ML estimates for real and hypothetical materials

## BaScSb in P4/nmm
ML-r²SCAN+rVV10 results
B/G: 1.81

## La3Pd4Ga7 in #12
ML-r2SCAN results
intensity reflection coefficient at 450 nm: 54.0 %

## VGa16H15O4 in #1
ML-r²SCAN+rVV10 shifted to the HSE06 gap results
optical anisotropy Δn (589 nm): 0.30

## LaZrMgGa in #216
ML-r2SCAN results
C12: 53 GPa